A niobium substitutional on zirconium in ZrSiO$_{4}$ [#141] was studied in ML-DFT-HSE06 (remark: further charges may be stable), where its trap level E$_{t}$ − E$_{v}$ (+1/0) equals 3.70 eV. Within ML-r2SCAN+rVV10, the α-MoB-type molybdenum monoboride (112)/iridium (001) interface (remark: this method failed a lab check) is found to have a work of separation W$_{sep}$ of 5.35 J/m2. the dititanium nitride/AlGaN$_{2}$ (000-1) interface was studied in ML-DFT-r2SCAN, where its areal energy density of the interface equals -0.10 J/m2. Within ML-DFT-PBEsol, Hf$_{6}$C$_{2}$Fe$_{3}$ [#8] is found to have a K$_{0}$ of 163 GPa. 51Ta$_{2}$O$_{5}$·33Ga$_{2}$O$_{3}$·16In$_{2}$O$_{3}$ glass was studied in ML-r2SCAN+rVV10 (remark: a learned potential made the glass), where its Young's modulus equals 94 GPa. Within ML-DFT-r2SCAN, TmTa$_{3}$B$_{8}$ [#191] is found to have a shear modulus of elasticity of 226 GPa. Within ML-DFT-r2SCAN, a Cr$_{3}$FeNi$_{4}$As$_{2}$P$_{6}$(11-22) slab [#194] is found to have a workfunction of 4.84 eV. Within ML-r2SCAN+rVV10, Sc(0001) on Ti-ended TiB2(0001) (aluminium diboride structure) (remark: this method failed a lab check) is found to have a work of separation W$_{sep}$ of 3.62 J/m2. LaMg$_{3}$Sb$_{3}$ [#62] was studied in ML-DFT-r2SCAN, where its conduction-band effective mass equals 0.41 m0. a MnGaNiRh$_{3}$(001) slab [#123] was studied in ML-DFT-PBEsol, where its surface energy σ equals 2.42 J/m2. a-Y$_{0.7}$Si$_{0.3}$O$_{1.65}$ on top of 1L-WSe$_{2}$ was studied in ML-r2SCAN with hybrid band edges (remark: a learned potential made the glass; this method failed a lab check), where its conduction band discontinuity (barrier for electrons) equals 2.52 eV. Within ML-r2SCAN+rVV10, 58Sc$_{2}$O$_{3}$·42Nb$_{2}$O$_{5}$ glass (remark: a learned potential made the glass) is found to have a density of 4.35 g/cc.